Output of a DFT surrogate.

We ran ML-r2SCAN with HSE06's shift on a-As34S4Te34Se28 (remark: a learned potential made the glass; this method failed a lab check) and found that its estimated optical gap E_opt from Tauc extrapolation is 0.97 eV.
When CuAl3Se5 (#6) is calculated with ML-r2SCAN+rVV10, the bulk modulus B_0 is 42.0 GPa.
When a (130) slab of LaTi2Rh3W (#79) is calculated with ML-r2SCAN, the E_vac − E_F is 3.51 eV.
When H17C11NO2 (#14) is calculated with ML-r2SCAN+rVV10, the estimated band gap is 3.91 eV.